<!-- AlPS ML-estimated average atomic volume: 17.27 Å³ per atom -->

EuPrNiS₃, ML-estimated microhardness: 2.3 GPa (RT)

Assume the ML-estimated fundamental band gap of Si0.96Ge0.04 is 1.03 electron volts.

- LiMg₃AsS₅: ML-estimated direct bandgap ~ 3.58 eV

Similarly, the ML-estimated enthalpy of formation ΔH_f of V₅C₃ is -0.50 eV/atom.

Furthermore, Sr₂SbBr₃O₂ exhibits an ML-estimated energy gap of 2.66 electronvolts.

We study NbN₂O, whose ML-estimated forbidden gap is 2.0 eV.

Recall that the ML-estimated bandgap of Na2TeBr6 is 1.8 eV.

For the model, SnBr₂O₆F₂ gets an ML-estimated volume per atom of 16.09 Å³.

One useful number: F (Im3̄m) has an ML-estimated elastic constant C44 of 3.25 GPa.

The ML-estimated highest phonon frequency of CuCON is roughly 2058 cm⁻¹.

Rb₀.₂₅K₀.₇₅Br's ML-estimated band-gap energy is 6.76 electron volts.

The ML-estimated band gap of K₂NiAsS₄ is 0.9 eV at ambient temperature.

For comparison, Zn₂CoNbO₆ has an ML-estimated volume per atom of 10.41 Å³.

Er₀.₄La₀.₆VO₄ shows an ML-estimated energy gap of around 3.34 electron-volts.

GaS₂NCl₄ sample notes — ML-estimated formation enthalpy should be -0.47 eV atom⁻¹.